A fitted model's guesses for materials that may not exist (not first-principles results)

melt-quenched amorphous La0.48Si0.37Ti0.15O1.76 by ML-r2SCAN (remark: a learned potential made the glass) -> formation energy per atom -3.39 eV per atom
melt-quenched amorphous Ga49Ge24S27 by ML-r2SCAN+D3 (remark: a learned potential made the glass) -> formation energy per atom -0.36 eV per atom